PdTe2/ML PtSe2 junction
functional: ML-r2SCAN+rVV10 with HSE06 band edges
remark: this method failed a lab check
electron Schottky barrier: 0.7 eV